Predictions of a model fitted to DFT for known or invented materials

We ran ML-r2SCAN meta-GGA on a (001) slab of B4Mo3TiV2 in Amm2 and found that its surface energy is 3.60 J/m2.

When amorphous Co39Fe21B31Nb9 is calculated with ML-r2SCAN meta-GGA (remark: a learned potential made the glass; the modulus is about 15% above a fully relaxed glass's), the Young's modulus is 207 GPa.